Neural-network predictions for known or invented materials:

Compound, Space group, Case, Functional, Remark, Ionization potential (IP) [eV]
NaInP2Se6(100) surface, "Fdd2, #43", -, ML-r2SCAN, -, 5.9
NaTbCdTe3, Cmcm, (010) surface, ML-r2SCAN+rVV10, 4f levels left out, 4.2
La4Si2O7Se3(118) surface, "I41/amd, #141", -, ML-r2SCAN, -, 5.1
Ba2YNpO6(001) surface, "C2/m, #12", -, ML-r2SCAN+U, -, 2.8
BaGa4Se7(120) surface, "Pmn21, #31", -, ML-r2SCAN, -, 5.5
Gd2Mn3Bi2O12(118) surface, "I-4m2, #119", -, ML-r2SCAN, -, 5.6
Cd5Te4S(0001) surface, "P3m1, #156", -, ML-r2SCAN+rVV10, -, 5.5
NaTa(BO3)2(010) surface, "Cm, #8", -, ML-r2SCAN, -, 6.9
MgInAsSe(001) surface, "P-4m2, #115", -, ML-r2SCAN+rVV10, -, 5.4
Cs2PbGeCl6(111) surface, "Fm-3m, #225", -, ML-r2SCAN, -, 4.8
Sr2Te3O8(0001) surface, "R-3m, #166", -, ML-r2SCAN, -, 4.6
HgTi2O5, P-1, (01-1) surface, ML-r2SCAN, -, 7.4